Task: estimate the ML-r²SCAN result for Ir$_3$Ni$_4$V$_2$Al$_5$Y$_6$ [Cmmm, #65].
Answer: bulk modulus 115 GPa

Task: estimate the ML-r²SCAN+rVV10 result for a film of Pd (111) on N-terminated ε-TaN-type TaN (11$\bar{2}$1) (remark: this method failed a lab check).
Answer: W$_{sep}$ 3.15 J/m^2

Task: estimate the ML-r²SCAN result for Y$_2$LaTe$_3$ [P$\bar{3}$m1, #164].
Answer: bulk resistivity at room temperature 49 μΩ-cm

Q: What does ML-r²SCAN+rVV10 with HSE06 band edges give for Y on Ra's site in RaTe [Fm-3m] (remark: further charges may be stable)?
A: The (+/0) level relative to the valence band maximum is 2.39 eV.

Q: What does ML-r²SCAN give for a crystalline RuN/a-HfO$_2$ gate stack (remark: a learned potential made the glass)?
A: The unrelaxed work of separation is 1.84 J/m^2.

Q: What does ML-r²SCAN+rVV10 give for a Pnma GeS (100)/I4/mcm KN$_3$ (112) stack (remark: this method failed a lab check)?
A: The W$_{sep}$ is 0.28 J/m^2.

Task: estimate the ML model of a dielectric-dependent hybrid + spin-orbit coupling result for the interface of KNbO$_3$ with BaSn$_{0.25}$Ti$_{0.75}$O$_3$ (substrate: PbZrO$_3$(001)) (remark: this method failed a lab check).
Answer: conduction band discontinuity ΔE$_c$ (positive if higher in BaSn$_{0.25}$Ti$_{0.75}$O$_3$) 0.37 eV

Q: What does ML-r²SCAN with HSE06's shift give for melt-quenched amorphous silicon aluminum oxynitride (Si$_{0.62}$Al$_{0.38}$O$_{0.69}$N$_{0.747}$) (remark: a learned potential made the glass; this method failed a lab check)?
A: The estimated Tauc gap is 5.08 eV.

Q: What does ML-r²SCAN give for a dilute Sn impurity in lanthanum [P6$_3$/mmc, #194]?
A: The dissolution energy from the elemental solute is -1.78 eV.

Q: What does ML-r²SCAN+U give for CuCr$_2$Ba$_2$F$_{12}$ [P2$_1$2$_1$2$_1$, #19]?
A: The conduction-band effective mass is 29 m₀.

Task: estimate the ML-r²SCAN result for Zr3TiCo4 [P4/mmm].
Answer: shear modulus 70 GPa

Task: estimate the ML-r²SCAN result for Y$_4$KF$_{13}$ [I$\bar{4}$, #82].
Answer: electronic part of the relative permittivity (ε$_{el}$) 2.39